We used a machine-learned model to estimate what the named method would give for every value below; these are not calculations or measurements. Some random noise has been added.

The estimated r2SCAN+rVV10 result for the film-substrate work of separation (including relaxation, with the impurity remaining on the surface where it is more stable) of Sn(100)/B-ended ScB$_2$(0001) with 2.7 Zr atoms per square nanometre between film and substrate (remark: this method has passed no lab check, and failed one on pairs that react) is about 2.3 J m-2.
In estimated HSE06, the cumulative binding energy associated with a vacancy decorated with two S and two Bi on adjacent substitutional sites in diamond cubic Si (Fd-3m) (remark: all defects neutral) is 9.3 eV.
When Ru incorporated on the Si sublattice neighboring Sc incorporated on the Si sublattice in zincblende Si0.5Ge0.5 (F-43m, chemically ordered alloy) is treated with estimated HSE06, the binding energy of the complex (neutral defects, energy cost of separating the pair) is 0.7 eV.
This section concerns the Sr/Si(001) interface with the B-on-Si substitution (remark: an idealized interface), whose dopant segregation energy (positive if the dopant prefers the semiconductor interior to every interface site) in estimated r2SCAN is -0.5 eV.
